Estimates for ideal, clean interfaces

Fm-3m LaS (100) with a Fm-3m GdSb (100) overlayer | ML-r2SCAN+rVV10 | work of separation W_sep: 1.2 J m⁻²
P6₃/mmc Ti (0001) with a P6/mmm YCu₅ (10-10) overlayer | ML-r2SCAN+rVV10 | work of separation W_sep: 3.6 J m⁻²
P6₃/mmc TiSe (10-10) with a P2₁3 RhSi (100) overlayer | ML-r2SCAN+rVV10 | work of separation W_sep: 1.4 J m⁻²
zircon-structured ScPO₄ (100) covered by Pt (001) | ML-r2SCAN+rVV10 (remark: this method failed a lab check: a work of adhesion's change between two substrates) | work of separation W_sep: 0.8 J m⁻²
Cmce Ba₂PdF₆ (100) with a Fm-3m TiN (100) overlayer | ML-r2SCAN+rVV10 (remark: this method failed a lab check: work of separation) | work of separation W_sep: 1.5 J m⁻²
F-43m VFeSb (100) with a F-43m BN (100) overlayer | ML-r2SCAN+rVV10 | work of separation W_sep: 2.2 J m⁻²
P-1 Te3SeO8(001) on P213 RuSi(110) | ML-r2SCAN+rVV10 | work of separation W_sep: 2.1 J m⁻²
I4/mmm Tb₂O₂Te (102) with an Im-3m Fe (110) overlayer | ML-r2SCAN+rVV10 (remark: this method failed a lab check: work of separation) | work of separation W_sep: 1.6 J m⁻²
I-42m Ag₂BaGeS₄ (110) with a Pm-3m YPt₃ (100) overlayer | ML-r2SCAN+rVV10 (remark: this method failed a lab check: work of separation) | work of separation W_sep: 1.8 J m⁻²
P63/m Nb3S4(10-10) on P-3m1 TiTe2(0001) | ML-r2SCAN+rVV10 | work of separation W_sep: 1.1 J m⁻²
Im-3m Ta (111) with a Pm-3m ScPt (111) overlayer | ML-r2SCAN+rVV10 | work of separation W_sep: 4.8 J m⁻²
B-terminated aluminium diboride-structured TiB₂ (0001) covered by Cu₃Au (111) | ML-r2SCAN+rVV10 (remark: this method has passed no lab check, and failed one on pairs that react) | work of separation W_sep: 3.6 J m⁻²
P4/nmm LaCuOS (102) with a Fddd Sc₂Te₃ (001) overlayer | ML-r2SCAN+rVV10 | work of separation W_sep: 0.9 J m⁻²
P6₃/mmc TiSe (10-10) with a P-6m2 WN (0001) overlayer | ML-r2SCAN+rVV10 | work of separation W_sep: 3.3 J m⁻²
Cmcm CaPtO₃ (010) with a Fm-3m Cs₂TeCl₆ (111) overlayer | ML-r2SCAN+rVV10 | work of separation W_sep: 1.1 J m⁻²
P4/nmm SrTiN₂ (001) with a Fm-3m VN (100) overlayer | ML-r2SCAN+rVV10 (remark: this method failed a lab check: work of separation) | work of separation W_sep: 0.9 J m⁻²
Fd-3m Si (111) with a P6₄22 TaSi₂ (10-10) overlayer | ML-r2SCAN+rVV10 (remark: this method failed a lab check: work of separation) | work of separation W_sep: 3 J m⁻²
R-3m PtCoO₂ (0001) with a R-3m Sb (0001) overlayer | ML-r2SCAN+rVV10 | work of separation W_sep: 3 J m⁻²
Pnma GeSe (100) with a Pnma PtSi (100) overlayer | ML-r2SCAN+rVV10 (remark: this method failed a lab check: work of separation) | work of separation W_sep: 1.1 J m⁻²
P-4m2 InGaAs₂ (100) [zincblende (110)] with a Pbam Bi₂Al₄O₉ (100) overlayer | ML-r2SCAN+rVV10 | work of separation W_sep: 0.8 J m⁻²
C2 Ni₅Ge₃ (100) with a P4/nmm TaMoN (001) overlayer | ML-r2SCAN+rVV10 | work of separation W_sep: 2.1 J m⁻²
I-43d Cu15Si4(110) on Pmmn CrSBr(001) | ML-r2SCAN+rVV10 (remark: this method failed a lab check: work of separation) | work of separation W_sep: 0.4 J m⁻²
Pna21 CdP2(010) on Fm-3m RbI(100) | ML-r2SCAN+rVV10 | work of separation W_sep: 0.4 J m⁻²
Cmcm ZrSi2(021) on Pnma BiF3(101) | ML-r2SCAN+rVV10 (remark: this method failed a lab check: work of separation) | work of separation W_sep: 0.7 J m⁻²